Machine-learning estimates, not calculations

When calcium in place of one gallium atom paired with a Te_O substitution in β-Ga2O3 is calculated with estimated HSE06 (remark: shallow levels aren't counted), the transition level above valence band (+1/-1) is 2.19 eV.

When an extra Cu atom between lattice sites in the first coordination shell of a single K interstitial in diamond cubic Si (space group Fd-3m) is calculated with ML-HSE06 (remark: shallow levels aren't counted), the energy of the +1/0 transition above the valence band top is 1 eV.

When Li on Hf's site next to a vacancy of O in HfO2 (space group Pca21) is calculated with ML-HSE06, the pair binding energy for a Fermi level at mid-gap is 2.41 eV.

We ran estimated r2SCAN on Cl migration by the vacancy mechanism in Sc2O3 (space group Ia-3) (bixbyite, on O's site, paired with a vacancy of O, charge +3) and found that its hopping barrier for long-range diffusion is 1.84 eV.

We ran ML-predicted r2SCAN on Cr(i)^+2 in Cu2O (cuprite) and found that its migration barrier is 0.61 eV.

We ran estimated HSE06 on Sn on the Al site beside Cl at an O site in α-Al2O3 (remark: shallow levels aren't counted) and found that its +2/0 charge-state transition energy above the VBM is 5.12 eV.

When the Mn interstitial and F at a site normally held by O side by side in rutile TiO2 is calculated with ML-predicted HSE06, the association energy for F_O(+1) + Mn_i(+4) → F_O–Mn_i(+5) is -0.13 eV.

When a complex of Fe occupying one B site and a vacancy on the B sublattice at nearest-neighbour separation in h-BN (space group P63/mmc) is calculated with ML-estimated HSE06 (remark: shallow levels aren't counted), the location of ε(0/-1) above the valence band edge is 2.2 eV.

When sulfur in place of one nitrogen atom beside substitutional hafnium on the gallium sublattice in wurtzite GaN (space group P63mc) is calculated with estimated HSE06, the binding energy, neutral complex from neutral partners is -0.75 eV.

We ran ML-estimated r2SCAN on the Nb interstitial, q = +2 in Ge (space group Fd-3m) (diamond-cubic) and found that its activation energy for migration is 1.53 eV.

When Ca occupying one Zr site immediately neighbouring the Be-on-Zr substitution in monoclinic ZrO2 is calculated with surrogate HSE06, the binding energy in the neutral charge state is 1.54 eV.

We ran ML-estimated r2SCAN on interstitial scandium diffusion in ZnTe (space group F-43m) (zinc-blende, charge +3) and found that its hopping barrier for long-range diffusion is 1.28 eV.

When the N_i defect directly beside P occupying one O site in C-type Y2O3 is calculated with ML-predicted HSE06, the binding energy (positive if they attract) (P_O(+2) + N_i(+1) → P_O–N_i(+3)) is 3.13 eV.

We ran ML-estimated HSE06 on the Sn_Ge-Ti_Ge pair in quartz-type GeO2 and found that its binding energy of the pair in charge state +1 is 0.18 eV.

We ran ML-predicted r2SCAN on W(i)^0 in SiC (3C) and found that its diffusion barrier is 1.99 eV.

When S at a site normally held by N as a nearest neighbour of the In_Al substitutional defect in wurtzite AlN (space group P63mc) is calculated with ML-estimated HSE06 (remark: shallow levels aren't counted), the transition level above valence band (0/-1) is 5.5 eV.